# Properties predicted by machine learning for materials that may not exist

ML-r2SCAN+rVV10 with HSE06 band edges predicts that a film of nickel monosilicide (011) on zinc germanium phosphide (110) (remark: this method failed a lab check) has a Schottky barrier height for electrons of 1.14 eV.
ML-r2SCAN gives Ba2Mg3AgP4 (space group P3m1, trigonal) a shear modulus G of 30.8 GPa.